Neural-network predictions for real and hypothetical materials

With ML-DFT (r2SCAN), we obtain for SnPd₆In (Amm2, No. 38) a solar energy absorption of an opaque layer of 35 %.
With ML-DFT (r2SCAN), we obtain for Al₂Rh₂CoCrTi₂ (P4̄m2, No. 115) a solar energy absorption of an opaque layer of 48 %.
Calculations on Au₂CuCa₄ (R3̄m, No. 166) with ML-DFT (r2SCAN) yield a solar energy absorption of an opaque layer of 34 %.
With ML-r2SCAN+U, we obtain for PdCr₂MgO₈ (Cmmm, No. 65) a solar energy absorption of an opaque layer of 73 %.
Calculations on In₇Cu₅Pt (Imm2, No. 44) with ML-DFT (r2SCAN) yield a solar energy absorption of an opaque layer of 24 %.
With ML-DFT (r2SCAN), we obtain for Au₈Ni₁₃Ca₁₃K₂ (C2/m, No. 12) a solar energy absorption of an opaque layer of 43 %.
Calculations on Sn₂GeAs₄ (P6₃/mmc, No. 194) with ML-r2SCAN+rVV10 yield a solar energy absorption of an opaque layer of 45 %.
Calculations on Ta₂CSeS (P3m1, No. 156) with ML-r2SCAN+rVV10 yield a solar energy absorption of an opaque layer of 55 %.
Calculations on La₁₆ZrAs₇Ir₈ (Amm2, No. 38) with ML-DFT (r2SCAN) yield a solar energy absorption of an opaque layer of 52 %.
With ML-DFT (r2SCAN), we obtain for Ga₃AuCa₂Ge₄ (P4̄m2, No. 115) a solar energy absorption of an opaque layer of 38 %.
With ML-DFT (r2SCAN), we obtain for Al₂TiNb (P4/mmm, No. 123) a solar energy absorption of an opaque layer of 40 %.
Calculations on Al₂Cu₄MgSc (P4/mmm, No. 123) with ML-DFT (r2SCAN) yield a solar energy absorption of an opaque layer of 36 %.
Calculations on MgSmSi (P6̄2m, No. 189) with ML-DFT (r2SCAN) yield a solar energy absorption of an opaque layer of 49 %.
Calculations on BiIrRhZr (I4̄m2, No. 119) with ML-DFT (r2SCAN) yield a solar energy absorption of an opaque layer of 45 %.
With ML-DFT (r2SCAN), we obtain for CrSi₂ZnN (P4/mmm, No. 123) a solar energy absorption of an opaque layer of 48 %.
With ML-r2SCAN+rVV10, we obtain for La₁₀B₂Te₃PS₄ (I4₁/a, No. 88) a solar energy absorption of an opaque layer of 63 %.
With ML-DFT (r2SCAN), we obtain for Pd₆Ag₃Mg₂ (P6̄2m, No. 189) a solar energy absorption of an opaque layer of 36 %.
Calculations on Ti5Ga2Si2 (Cmce) with ML-DFT (r2SCAN) yield a solar energy absorption of an opaque layer of 46 %.
With ML-DFT (r2SCAN), we obtain for AuPtZrC (R3m, No. 160) a solar energy absorption of an opaque layer of 46 %.
With ML-DFT (r2SCAN), we obtain for SnZnCuCo (F4̄3m, No. 216) a solar energy absorption of an opaque layer of 43 %.
Calculations on CoYPO (P4/nmm, No. 129) with ML-DFT (r2SCAN) yield a solar energy absorption of an opaque layer of 60 %.
With ML-DFT (r2SCAN), we obtain for Nb2BiGe3 (Fmmm) a solar energy absorption of an opaque layer of 44 %.
Calculations on SnPb₃S₄ (P4/mmm, No. 123) with ML-r2SCAN+rVV10 yield a solar energy absorption of an opaque layer of 57 %.
Calculations on Sn₂InPtBa (Imm2, No. 44) with ML-DFT (r2SCAN) yield a solar energy absorption of an opaque layer of 41 %.
With ML-DFT (r2SCAN), we obtain for Zn₅Ag₂Ba (Immm, No. 71) a solar energy absorption of an opaque layer of 23 %.
Calculations on Cu2MgSe3 (P21/m) with ML-r2SCAN+rVV10 yield a solar energy absorption of an opaque layer of 59 %.
Calculations on Au₄Cu₂Zn₃Na₁₈ (C222, No. 21) with ML-DFT (r2SCAN) yield a solar energy absorption of an opaque layer of 22 %.
Calculations on Ca9Cu3Pd20 (P6/mmm) with ML-DFT (r2SCAN) yield a solar energy absorption of an opaque layer of 41 %.
With ML-DFT (r2SCAN), we obtain for Pd₂Mg₄LaSr (Amm2, No. 38) a solar energy absorption of an opaque layer of 35 %.
Calculations on Ir₂RuCo₂ (Immm, No. 71) with ML-DFT (r2SCAN) yield a solar energy absorption of an opaque layer of 25 %.
Calculations on Ag₂CoY₄ (R3̄m, No. 166) with ML-DFT (r2SCAN) yield a solar energy absorption of an opaque layer of 44 %.
Calculations on AgTi₃ (I4/mmm, No. 139) with ML-DFT (r2SCAN) yield a solar energy absorption of an opaque layer of 39 %.